Within ML-r2SCAN, the interface between ScB2 and AlP (110) is found to have an interfacial energy of 1.2 J m-2. Within ML-r2SCAN, the interface between Hf and 4H-SiC (000-1) is found to have an interfacial energy of -0.5 J m-2. Within ML-r2SCAN, the interface between V3Si and 4H-SiC (000-1) is found to have an interfacial energy of 2.0 J m-2. Within ML-r2SCAN, the interface between ErSb and β-Ga2O3 (100) is found to have an interfacial energy of -3.2 J m-2. the interface between SrVO3 and Si (110), with Sr segregated at the interface was studied in ML-r2SCAN, where its interfacial energy equals -2.0 J m-2. the interface between Hf2Ga and InGaP2 (001) was studied in ML-r2SCAN, where its interfacial energy equals -0.3 J m-2. the interface between Y5Si3 and diamond (111) was studied in ML-r2SCAN, where its interfacial energy equals 2.9 J m-2. Within ML-r2SCAN, Hf2Ga on diamond(111) is found to have an interfacial energy of 2.5 J m-2. the interface between Hf and Ga2AsSb (001) was studied in ML-r2SCAN, where its interfacial energy equals -0.6 J m-2. Within ML-r2SCAN, ZrB2 on diamond(001) is found to have an interfacial energy of 4.6 J m-2. Within ML-r2SCAN, Ni5Ga3 on Si(001) is found to have an interfacial energy of 0.4 J m-2. Within ML-r2SCAN, the interface between NiGe and GaN (000-1) is found to have an interfacial energy of 1.7 J m-2. the interface between NbN and BAs (110) was studied in ML-r2SCAN, where its interfacial energy equals 1.0 J m-2. the interface between Yb3Ge5 and Si (111), with Mg segregated at the interface was studied in ML-r2SCAN, where its interfacial energy equals 0.4 J m-2. the interface between ScGa2 and β-Ga2O3 (100) was studied in ML-r2SCAN, where its interfacial energy equals -1.5 J m-2. the interface between Pd2Ga and AlGaN2 (10-10) was studied in ML-r2SCAN, where its interfacial energy equals 2.0 J m-2. Within ML-r2SCAN, the interface between Ni2Ge and AlSb (110) is found to have an interfacial energy of 0.7 J m-2. Within ML-r2SCAN, the interface between NbZn3 and InAs (110) is found to have an interfacial energy of 0.9 J m-2. the interface between SnP3 and Si (001) was studied in ML-r2SCAN, where its interfacial energy equals 0.6 J m-2. the interface between Zr2Ga and In2AsP (001) was studied in ML-r2SCAN, where its interfacial energy equals -0.7 J m-2. the interface between TiPt3 and Si (001), with In segregated at the interface was studied in ML-r2SCAN, where its interfacial energy equals 0.2 J m-2. Within ML-r2SCAN, TiOs on diamond(110) is found to have an interfacial energy of 3.9 J m-2. Zr2Ga on AlGaN2(0001) was studied in ML-r2SCAN, where its interfacial energy equals -0.8 J m-2. Within ML-r2SCAN, AuIn2 on Ga2AsP(001) is found to have an interfacial energy of 0.8 J m-2. Pt2Si on 6H-SiC(0001) was studied in ML-r2SCAN, where its interfacial energy equals 1.3 J m-2. Lu3Si5 on InAs(110) was studied in ML-r2SCAN, where its interfacial energy equals 0.1 J m-2. the interface between Er5Si3 and H-terminated diamond (111) was studied in ML-r2SCAN, where its interfacial energy equals 0.3 J m-2. the interface between FeB4 and ZnO (0001) was studied in ML-r2SCAN, where its interfacial energy equals 0.8 J m-2. the interface between LaSi2 and CdSe (0001) was studied in ML-r2SCAN, where its interfacial energy equals -1.4 J m-2. the interface between Ta3Sb and N-terminated diamond (001) was studied in ML-r2SCAN, where its interfacial energy equals 2.6 J m-2. Within ML-r2SCAN, CoSn2 on GaN(000-1) is found to have an interfacial energy of 1.3 J m-2. ZrOs on c-BN(001) was studied in ML-r2SCAN, where its interfacial energy equals 3.3 J m-2.